Estimates from a network trained on simulations for known or invented materials (not first-principles results)

With ML-r2SCAN+rVV10, we obtain for amorphous Sr$_{10}$Se$_{90}$ (remark: a learned potential made the glass) a formation energy E$_{f}$ of -0.13 eV atom⁻¹.

With ML-r2SCAN+rVV10, we obtain for amorphous 37.3Nb$_{2}$O$_{5}$-32.2Al$_{2}$O$_{3}$-30.5HfO$_{2}$ (mol%) (remark: a learned potential made the glass) a formation energy E$_{f}$ of -3.13 eV atom⁻¹.

Calculations on amorphous 73.1B$_{2}$O$_{3}$-19.2Al$_{2}$O$_{3}$-7.7ZnO (mol%) with ML-r2SCAN+rVV10 (remark: a learned potential made the glass) yield a formation energy E$_{f}$ of -2.63 eV atom⁻¹.

With ML-r2SCAN+rVV10, we obtain for amorphous Sb$_{25}$Ge$_{8}$Se$_{67}$ (remark: a learned potential made the glass) a formation energy E$_{f}$ of -0.15 eV atom⁻¹.

Calculations on amorphous Ge$_{31}$As$_{34}$Se$_{35}$ with ML-r2SCAN+rVV10 (remark: a learned potential made the glass) yield a formation energy E$_{f}$ of -0.04 eV atom⁻¹.

Calculations on amorphous 55In$_{2}$O$_{3}$-45ZnO (mol%) with ML-r2SCAN+rVV10 (remark: a learned potential made the glass) yield a formation energy E$_{f}$ of -1.71 eV atom⁻¹.

With ML-r2SCAN+rVV10, we obtain for amorphous 77SnO$_{2}$-23TeO$_{2}$ (mol%) (remark: a learned potential made the glass) a formation energy E$_{f}$ of -1.62 eV atom⁻¹.

With ML-r2SCAN+rVV10, we obtain for amorphous Zr$_{28}$Se$_{46}$S$_{26}$ (remark: a learned potential made the glass) a formation energy E$_{f}$ of -1.16 eV atom⁻¹.